Estimates from a network trained on simulations for materials that may not exist (not simulated directly)

Calculations on AlMgBiF (P4/nmm, #129) with ML-r²SCAN+rVV10 (remark: without LO-TO splitting) yield a highest zone-center phonon frequency of 356 cm-1.